Estimated by a model fitted to DFT

monoclinic HfO2, Al on Hf's site next to interstitial N | ML-predicted HSE06 | binding energy at E_F = the host's own trapped hole's level 2.31 eV
4H-SiC, complex of a B atom occupying a Si site and Zr substituting for Si | ML-HSE06 (remark: shallow levels aren't counted) | thermodynamic charge transition level (0/-1) from the valence band 0.47 eV